In₅RbTe₈ (P2), temperature: 300 by ML-r²SCAN+rVV10 -> κL (avg., isotopically pure, 300 K, r2SCAN-BTE) 0.66 W m-1 K-1
B₂S₄Sr (Cccm), temperature: 300 by ML-r²SCAN+rVV10 -> κL (avg., isotopically pure, 300 K, r2SCAN-BTE) 9.7 W m-1 K-1